Estimated by a model fitted to DFT

Task: estimate the estimated HSE06 result for As substituting for N adjacent to a single Cl interstitial in wurtzite GaN (remark: shallow levels aren't counted).
Answer: energy of the 0/-1 transition above the valence band top 2.57 eV

Task: estimate the ML-predicted HSE06 result for zinc substituting for zirconium paired with an oxygen vacancy in monoclinic ZrO2 (remark: shallow levels aren't counted).
Answer: (+2/0) level measured from the valence band maximum 0.89 eV

Q: What does estimated HSE06 give for the P_Al-Zr_Al complex in alpha-Al2O3 in R-3c (remark: shallow levels aren't counted)?
A: The energy of the -3/-5 transition above the valence band top is 7.68 eV.

Task: estimate the ML-predicted HSE06 result for the nearest-neighbour configuration of Li at an interstitial site and a vacant C site in 3C-SiC in F-43m (remark: shallow levels aren't counted).
Answer: +2/+1 charge-state transition energy above the VBM 1.19 eV

Task: estimate the estimated HSE06 result for interstitial O beside a Li_Hf substitution in polar orthorhombic HfO2 (remark: shallow levels aren't counted).
Answer: transition level for -3/-5 relative to the VBM 2.92 eV

Task: estimate the surrogate HSE06 result for As substituting for O directly beside one Si atom in place of a host Hf atom in HfZrO4 in Pc (an ordered alloy) (remark: shallow levels aren't counted).
Answer: location of ε(+7/+5) above the valence band edge 1.05 eV

Q: What does ML-HSE06 give for a nearest-neighbor pair of an extra, interstitial chromium atom and phosphorus on the silicon site in silicon (remark: shallow levels aren't counted)?
A: The (+1/0) level measured from the valence band maximum is 1.11 eV.

Task: estimate the ML-predicted HSE06 result for Nb on the Ga site next to a Ga vacancy in β-Ga2O3 in C2/m (remark: shallow levels aren't counted).
Answer: location of ε(+1/0) above the valence band edge 1.31 eV